## Na3LaS3 in C2/c, #15
ML-r2SCAN meta-GGA results
Eg (r2SCAN, no SOC): 3.19 eV

## NaLuZn2F8 in I422
ML-r2SCAN meta-GGA results
Eg (r2SCAN, no SOC): 5.32 eV

## Mg3Ge2As4 in C2/c, #15
ML-r2SCAN meta-GGA results
Eg (r2SCAN, no SOC): 0.80 eV

## SrTa6O16 in Amm2, #38
ML-r2SCAN meta-GGA results
Eg (r2SCAN, no SOC): 2.84 eV

## Li2(LuF4)F in I41/amd, #141
ML-r2SCAN meta-GGA results
Eg (r2SCAN, no SOC): 7.94 eV

## N14H8F2 in P-1, #2
ML-r2SCAN meta-GGA results
Eg (r2SCAN, no SOC): 5.06 eV

## Hg2TiO4 in C2/c, #15
ML-r2SCAN meta-GGA results
Eg (r2SCAN, no SOC): 2.09 eV

## H20C19BrN4 in Pm-3m
ML-r2SCAN meta-GGA results
Eg (r2SCAN, no SOC): 1.28 eV